# Machine-learning estimates for real and hypothetical materials

ML-r2SCAN+rVV10 predicts that a film of Sr₂B₂O₅(001) [P2₁/c] on CuGaS₂(110) [I4̄2d] has a shortest distance across of 1.91 Å. ML-r2SCAN+rVV10 gives P63/mmc MoTe2(0001) on P4mm BaTiO3(100) a shortest distance across of 3.13 Å. ML-r2SCAN+rVV10 predicts that a film of Ti₃AlC(100) [Pm3̄m] on Ag₂BaS₂(0001) [P3̄m1] has a shortest distance across of 2.41 Å. ML-r2SCAN+rVV10 predicts that a film of MoO₂(101̄) [P2₁/c] on Fe₄N(110) [Pm3̄m] has a shortest distance across of 1.86 Å. ML-r2SCAN+rVV10 predicts that a film of BiTaO₄(010) [Pnna] on TiSi₂(010) [Fddd] has a shortest distance across of 1.71 Å. ML-r2SCAN+rVV10 predicts that Pm-3m CoAl(111) on P-62m Pd2Ge(11-21) has a shortest distance across of 2.28 Å. ML-r2SCAN+rVV10 gives a film of NiSb₂(010) [Pnnm] on BaSi₂O₅(100) [Pnma] a shortest distance across of 3.38 Å. ML-r2SCAN+rVV10 predicts that a film of BaTiO₃(100) [Amm2] on SrBi₂Ta₂O₉(100) [Cmc2₁] has a shortest distance across of 1.94 Å. ML-r2SCAN+rVV10 gives R-3m KLaO2(10-14) on P-3m1 Mg3Sb2(0001) a shortest distance across of 1.96 Å. ML-r2SCAN+rVV10 gives Fd-3m MgAl2O4(110) on Im-3m W(110) a shortest distance across of 2.03 Å. ML-r2SCAN+rVV10 gives a film of AlN(101̄0) [P6₃mc] on ZnAl₂O₄(111) [Fd3̄m] a shortest distance across of 1.81 Å. ML-r2SCAN+rVV10 gives a film of ZrMo₂(110) [Fd3̄m] on Pb(111) [Fm3̄m] a shortest distance across of 2.85 Å. ML-r2SCAN+rVV10 gives a film of HfIr₃(110) [Pm3̄m] on Tl(101̄0) [P6₃/mmc] a shortest distance across of 2.71 Å. ML-r2SCAN+rVV10 gives a film of MoSi₂(110) [I4/mmm] on Cu(111) [Fm3̄m] a shortest distance across of 2.34 Å. ML-r2SCAN+rVV10 gives a film of NbPd₃(001) [I4/mmm] on Si(111) [Fd3̄m], lattice match 2 a shortest distance across of 2.39 Å. ML-r2SCAN+rVV10 predicts that I4/mmm TiH2(112) on Cc Ga2Se3(010) has a shortest distance across of 2.25 Å. ML-r2SCAN+rVV10 predicts that a film of SrS(100) [Fm3̄m] on Pm(0001) [P6₃/mmc] has a shortest distance across of 2.93 Å. ML-r2SCAN+rVV10 predicts that a film of YTaO₄(001) [P2/c] on ZrS₃(001) [P2₁/m] has a shortest distance across of 3.00 Å. ML-r2SCAN+rVV10 predicts that Cmcm YSi(010) on R3m GeTe(11-20) has a shortest distance across of 2.51 Å. ML-r2SCAN+rVV10 gives a film of Pt(111) [Fm3̄m] on TiC(100) [Fm3̄m] a shortest distance across of 2.07 Å. ML-r2SCAN+rVV10 gives P4/nmm LaOF(100) on Pa-3 RuTe2(110) a shortest distance across of 2.23 Å. ML-r2SCAN+rVV10 predicts that a film of ScS(100) [Fm3̄m] on Te(101̄0) [P3₁21] has a shortest distance across of 2.87 Å. ML-r2SCAN+rVV10 gives Pnma Sb2Se3(100) on P42/nmc ZrO2(001) a shortest distance across of 2.70 Å. ML-r2SCAN+rVV10 gives a film of ZrS₃(001) [P2₁/m] on HfSiO₄(101) [I4₁/amd] a shortest distance across of 2.88 Å. ML-r2SCAN+rVV10 predicts that a film of Ag₂O(110) [Pn3̄m] on SnO₂(110) [P4₂/mnm] has a shortest distance across of 2.08 Å. ML-r2SCAN+rVV10 predicts that P42/mnm RuO2(110) on P63/mmc AuSn(0001) has a shortest distance across of 2.07 Å. ML-r2SCAN+rVV10 gives a film of Sc₃InN(110) [Pm3̄m] on TiO₂(100) [P4₂/mnm] a shortest distance across of 1.98 Å. ML-r2SCAN+rVV10 predicts that a film of CdP₂(100) [Pna2₁] on BaSnO₃(110) [Pm3̄m] has a shortest distance across of 2.16 Å. ML-r2SCAN+rVV10 gives a film of VN(100) [Fm3̄m] on Rb₂PtC₂(101̄0) [P3̄m1] a shortest distance across of 3.08 Å. ML-r2SCAN+rVV10 gives a film of Ag₂SiS₃(101̄) [P2₁/c] on AlN(101̄0) [P6₃mc] a shortest distance across of 1.98 Å. ML-r2SCAN+rVV10 gives a film of TaAs₂(101̄) [C2/m] on W(111) [Im3̄m] a shortest distance across of 2.41 Å. ML-r2SCAN+rVV10 predicts that P63mc ZnO(10-10) on Pnma LaScO3(100) has a shortest distance across of 1.92 Å.